A machine-learned model estimated all of the following values to approximate the stated functional; they are not calculations or measurements. Some random noise has been added.

Here the best-site segregation energy for Na at an interstitial site at the boundary between Si(111) and a film of Er5Si3 (remark: an idealized interface) is given by ML-predicted r2SCAN as -2.06 eV.
Going by ML-predicted r2SCAN, the best-site segregation energy for an interface between TiC and Si(111) containing a substitutional P atom (remark: an idealized interface) should be -1.0 eV.
ML-predicted r2SCAN puts the dopant segregation energy (positive if the dopant prefers the semiconductor interior to every interface site) for an extra Pt atom between lattice sites placed at the Ta2AlC-on-Si(111) interface (remark: an idealized interface) at about -2.6 eV.
At the ML-predicted r2SCAN level, the solute segregation energy (energy with the dopant at its preferred interface site less that with it in the semiconductor) for one In atom in place of a host Si atom at the buried interface of LaTe (relaxed from COD 4344351)-covered SiGe(100) (remark: an idealized interface) is -0.46 eV.
Note that the ML-predicted r2SCAN dopant segregation energy (positive if the dopant prefers the semiconductor interior to every interface site) for an extra Ru atom between lattice sites at the interface between Rh and Si(111) (remark: an idealized interface) is about -2.6 eV.
This section concerns Te substituting for Si placed at the Ti3Sb-on-SiGe(100) interface (remark: an idealized interface), whose segregation energy (dopant energy at the best interface site minus that inside the semiconductor) in ML-predicted r2SCAN is -2.6 eV.
Estimated interfacial segregation energy (energy at the preferred interface site, taking the semiconductor interior as zero) for substitutional S on the Si site at the buried interface of Ti5Sn3-covered Si(100) (remark: an idealized interface) (ML-predicted r2SCAN): -3.09 eV.
For the dopant segregation energy for the Zn_Si substitutional defect in the interfacial region of Gd/Si(100) (remark: an idealized interface), the ML-predicted r2SCAN value is -1.6 eV.
Method: ML-predicted r2SCAN; property: dopant segregation energy (positive if the dopant prefers the semiconductor interior to every interface site); structure: an interstitial B atom located at the Si(111)/HfRh boundary (remark: an idealized interface); value: -2.38 eV.
Estimated segregation energy for the Pd interstitial at the interface between amorphous Ta0.8Zr0.2O2.4 and SiGe3(001) (remark: an idealized interface; a learned potential made the glass) (ML-predicted r2SCAN): -0.08 eV.
In the ML-predicted r2SCAN description of the WNi4 (relaxed from COD 1523560)/Si(110) interface with P on a host lattice site (remark: an idealized interface), the segregation energy (best interface site versus semiconductor bulk, negative values favour pile-up) is about -1.1 eV.
Property: segregation energy (best interface site versus semiconductor bulk, negative values favour pile-up); system: Al occupying one Si site at the interface that Si(110) forms with Pt2Si (remark: an idealized interface); ML-predicted r2SCAN value: -1.94 eV.
Modelling a single Pd interstitial at the plane of contact between Pt2Ge (Fe2P type) and Si(111) (remark: an idealized interface) with ML-predicted r2SCAN, one finds that the segregation energy per dopant atom is about -1.5 eV.
For reference, the ML-predicted r2SCAN segregation energy (final minus initial energy as the dopant leaves the semiconductor interior for the best interface site) for an interstitial Li atom sitting between the amorphous Ho2Si2O7 film and the Si(100) surface (remark: an idealized interface; a learned potential made the glass) is -2.6 eV.
The ML-predicted r2SCAN data give the energy of segregation (dopant at the optimal interface site minus dopant in the semiconductor) for a single Pd interstitial at the buried interface of amorphous Zr0.9Y0.1O1.95-covered Si(100) (remark: an idealized interface; a learned potential made the glass) as -0.5 eV.
